According to ML-r²SCAN+U, CeZrF₇ in I4̄, No. 82 (remark: without LO-TO splitting) has a top optical phonon of 575 cm⁻¹.
According to ML-r2SCAN meta-GGA, Sc₂Ti₄VTe₉ in Pmm2, No. 25 (remark: without LO-TO splitting) has a top optical phonon of 258 cm⁻¹.
At the ML-r2SCAN meta-GGA level, Ba₃Ag₂O₅ in Immm, No. 71 (remark: without LO-TO splitting) shows a top optical phonon of 482 cm⁻¹.
At the ML-r²SCAN+U level, Mg₂VNi₂P₃O₁₄ in P3̄, No. 147 (remark: without LO-TO splitting) shows a top optical phonon of 1128 cm⁻¹.
At the ML-r²SCAN+rVV10 level, AgB₅Se₈ in P4̄2m, No. 111 (remark: without LO-TO splitting) shows a top optical phonon of 703 cm⁻¹.
At the ML-r2SCAN meta-GGA level, RuTiO₄ in P1, No. 1 (remark: without LO-TO splitting) shows a top optical phonon of 768 cm⁻¹.
At the ML-r²SCAN+rVV10 level, Mg₃CdS₄ in I4̄m2, No. 119 (remark: without LO-TO splitting) shows a top optical phonon of 368 cm⁻¹.
At the ML-r²SCAN+rVV10 level, Sr₂NpScAu₂Se₆ in Cmcm, No. 63 (remark: without LO-TO splitting) shows a top optical phonon of 230 cm⁻¹.
According to ML-r2SCAN meta-GGA, MgSeO₄ in Pnma, No. 62 (remark: without LO-TO splitting) has a top optical phonon of 968 cm⁻¹.
According to ML-r2SCAN meta-GGA, GeIrSe in P-31m (remark: without LO-TO splitting) has a top optical phonon of 283 cm⁻¹.
According to ML-r2SCAN meta-GGA, Ba3TeO6 in P21/c (remark: without LO-TO splitting) has a top optical phonon of 690 cm⁻¹.
According to ML-r2SCAN meta-GGA, TaNbIn₂O₈ in I4₁md, No. 109 (remark: without LO-TO splitting) has a top optical phonon of 846 cm⁻¹.
At the ML-r2SCAN meta-GGA level, Mn₄P₃ in I4̄2m, No. 121 (remark: without LO-TO splitting) shows a top optical phonon of 386 cm⁻¹.
At the ML-r2SCAN meta-GGA level, Cu₂Te₂O₅Br₂ in P4̄, No. 81 (remark: without LO-TO splitting) shows a top optical phonon of 756 cm⁻¹.
At the ML-r2SCAN meta-GGA level, BaSr2Tc3O9 in P63/mmc (remark: without LO-TO splitting) shows a top optical phonon of 783 cm⁻¹.
At the ML-r2SCAN meta-GGA level, YZrUGe₃ in Pm, No. 6 (remark: without LO-TO splitting) shows a top optical phonon of 221 cm⁻¹.
At the ML-r2SCAN meta-GGA level, Ba₃As₂ in Pnma, No. 62 (remark: without LO-TO splitting) shows a top optical phonon of 151 cm⁻¹.
At the ML-r²SCAN+rVV10 level, Cs₂Ge₃I₈ in C2/m, No. 12 (remark: without LO-TO splitting) shows a top optical phonon of 154 cm⁻¹.
According to ML-PBEsol+U, BaMnAsF in P4/nmm, No. 129 (remark: without LO-TO splitting) has a top optical phonon of 263 cm⁻¹.
At the ML-r2SCAN meta-GGA level, SrCAsO6 in P312 (remark: without LO-TO splitting) shows a top optical phonon of 1126 cm⁻¹.
According to ML-r²SCAN+U+rVV10, Sc₃Cr₂Cl₁₀ in P3̄m1, No. 164 (remark: without LO-TO splitting) has a top optical phonon of 355 cm⁻¹.
At the ML-r²SCAN+U level, In₂Nb₆VCl₁₈ in R3̄, No. 148 (remark: without LO-TO splitting) shows a top optical phonon of 366 cm⁻¹.
According to ML-r2SCAN meta-GGA, La₂O₂S in P3̄m1, No. 164 (remark: without LO-TO splitting) has a top optical phonon of 409 cm⁻¹.
At the ML-r²SCAN+U level, Na₂Zn₂Ga₂Cr₇Sn₂O₂₂ in C2/m, No. 12 (remark: without LO-TO splitting) shows a top optical phonon of 738 cm⁻¹.